compound & symmetry & case & method & energy to exchange two nearby atoms [eV] \\
\hline
Bi6FeNb3O18 & P1 & Nb and Bi on each other's sites, charge: 0 & ML-r²SCAN+U & 1.8 \\
GaAlO3 & R32 & Al and Ga on each other's sites, charge: 0 & ML-r²SCAN & 0.0 \\
CuMg2InSe4 & I-42m, tetragonal & In_Se–Se_In double antisite, charge: 0 & ML-r²SCAN+rVV10 & 5.5 \\
GaTiAsO6 & Pc, monoclinic & Ga_As–As_Ga double antisite, charge: 0 & ML-r²SCAN & 0.4 \\
In3Fe9P2 & I4/mcm & In and Fe on each other's sites, charge: 0 & ML-r²SCAN & 1.3 \\
Ba2Sr6Zr8Sc3VN32 & Imm2, orthorhombic & paired Zr-on-V and V-on-Zr antisites, charge: 0 & ML-r²SCAN+U & 1.4 \\
Hf3Se & P42/n, tetragonal & Se_Hf–Hf_Se double antisite, charge: 0 & ML-r²SCAN & 3.0 \\
Fe5ZnB2 & I4/mcm, tetragonal & Zn_Fe–Fe_Zn double antisite, charge: 0 & ML-r²SCAN & 0.5 \\
Ti2CuC & P63/mmc, hexagonal & Cu_Ti–Ti_Cu double antisite, charge: 0 & ML-r²SCAN & 2.1 \\
trigonal BaZn$_3$(BO$_3$)$_2$Br$_2$ & P$\bar{3}$ & boron–zinc anti-site defect pair, charge: 0 & ML-r²SCAN & 2.6 \\
ordered K1.5Li1.5P & R-3m, rhombohedral & Li_K–K_Li double antisite, charge: 0 & ML-r²SCAN & 0.9 \\
HfVRh6 & P4/mmm, tetragonal & Rh_Hf–Hf_Rh double antisite, charge: 0 & ML-r²SCAN & 1.2 \\
Ba2SrHf2Au2Se8 & C2221 & Ba and Hf on each other's sites, charge: 0 & ML-r²SCAN & 3.0 \\
ordered Hf0.5Ti0.5O2 & P21, monoclinic & Hf_Ti–Ti_Hf double antisite, charge: 0 & ML-r²SCAN & 0.0 \\
BeTiGeO5 & Pnma, orthorhombic & Ti_Ge–Ge_Ti double antisite, charge: 0 & ML-r²SCAN & 0.1 \\
Lu2Ge2O7 & P41212, tetragonal & Ge_Lu–Lu_Ge double antisite, charge: 0 & ML-r²SCAN & 3.7 \\